All results below come from a machine-learned surrogate that estimates what the named method would give; none is a calculation or measurement. Some random noise has been added.

At the ML-r2SCAN level, the segregation energy (energy change on moving the dopant from inside the semiconductor to its most stable interface site) for the Lu5Si3/Si(001) interface with an interstitial Ni atom (remark: an idealized interface) is about -1.71 eV.
The ML-r2SCAN functional places the interfacial segregation energy for an extra Li atom between lattice sites at the interface of TiSi2 on Ge(110) (remark: an idealized interface) at -0.82 eV.
The energy of segregation (dopant at the optimal interface site minus dopant in the semiconductor) that ML-r2SCAN assigns to the Mo_i defect at the YC2/Si(110) interface (remark: an idealized interface) is -2.3 eV.
Result for an extra Hf atom between lattice sites at the junction of amorphous Zr0.9Al0.1O1.95 and Si(001) (remark: an idealized interface; a learned potential made the glass), ML-r2SCAN level, interface segregation energy: -2.4 eV.
Within the ML-r2SCAN approximation, the interfacial segregation energy (energy at the preferred interface site, taking the semiconductor interior as zero) for the O_i defect at the buried interface of Hf-covered Si(110) (remark: an idealized interface) takes the value about -1.8 eV.
As for an extra Mo atom between lattice sites placed at the PdSi-on-Si(110) interface (remark: an idealized interface), the energy of segregation (dopant at the optimal interface site minus dopant in the semiconductor) with ML-r2SCAN comes out at -1.7 eV.
At the ML-r2SCAN level, the interfacial dopant segregation energy for the Lu5Si3/Ge(001) heterointerface hosting one Ga atom in place of a host Ge atom (remark: an idealized interface) is about -0.8 eV.
